Bi14O36Se5 [C2] was studied in ML-r2SCAN meta-GGA, where its hole mass equals 8.7 m_e.

Within ML-r2SCAN meta-GGA, largely disordered LuNb on amorphous Al2O3 with 7 O/nm² between them (remark: a learned potential made the glass; this method failed a lab check) is found to have an effective work function of 3.17 eV.

BiInTeSeO [P4/nmm] was studied in ML-r2SCAN+D4, where its shear modulus equals 22.6 GPa.

Within ML-r2SCAN with HSE06's shift, amorphous Ga–Ge–Se (35 at.% Ga, 26 at.% Ge and 39 at.% Se) (remark: a learned potential made the glass; this method failed a lab check) is found to have a predicted Tauc gap of 0.98 eV.

Within ML-HSE06 hybrid DFT, SnAu2Mg [Cmcm] is found to have a predicted band gap of 0.00 eV.

Within ML-r2SCAN meta-GGA, an isolated Cr impurity in elemental tin [I41/amd] is found to have a heat of solution from its element of 0.97 eV.

A (201)-oriented surface of ZnFe [P4/mmm] was studied in ML-r2SCAN meta-GGA, where its work function equals 4.31 eV.

Antisite P on the Cd sublattice in cadmium germanium diphosphide [I-42d] was studied in ML-HSE06 hybrid DFT (remark: further charges may be stable), where its transition level above valence band (+1/0) equals 0.92 eV.

Within ML-r2SCAN+rVV10, the Mn_Ga + Ga_Mn antisite pair in manganese selenogallate [C2/m] (charge: 0) is found to have an energy to exchange two nearby atoms of 0.71 eV.

Within ML-r2SCAN meta-GGA, YAu10Ag2 [Fmmm] is found to have a plasma frequency of 4.97 eV.

Within ML-r2SCAN meta-GGA, a (010)-oriented surface of ordered MgSn0.5Ge0.5P2 [Pc] is found to have a surface energy of 0.73 J/m².

Within ML-r2SCAN with HSE06 band edges, a missing Cu atom in CuBaS [Cm] (remark: further charges may be stable) is found to have a transition level above valence band (0/-1) of 0.13 eV.

Within an ML model of the study of a defect (r2SCAN, against HSE06's band edges, with one trapped carrier's self-interaction removed), interstitial H in Sc2Mo3O12 [Pbcn] (remark: further charges may be stable) is found to have a defect's formation energy in mid-gap, under the growth that favours it of 0.03 eV.

Within ML-r2SCAN meta-GGA, amorphous SiO2/HfO2 with a mixed-oxide dipole layer (75% Ti, 25% Sn) (remark: a learned potential made the glass; this method failed a lab check; the HfO2 is largely crystalline) is found to have a threshold shift of -0.130 V.

Within ML-r2SCAN+rVV10, monolayer PdS2 on VTe2 is found to have a unrelaxed work of separation of 0.29 J/m².

Within ML-r2SCAN meta-GGA, Ti5B6Mo3W6C8 [P-4] is found to have a resistivity at 300 K of 44.6 μΩ cm.